# Neural-network predictions for possibly hypothetical materials (not calculations)

Ge-doped Cu at 500 K by ML-DFT (r2SCAN) => free energy of segregation to grain boundaries -0.4 eV
Ni<sub>6</sub>Sc<sub>5</sub>Ca in Cmmm, orthorhombic by ML-DFT (r2SCAN) => plasma frequency 5.4 eV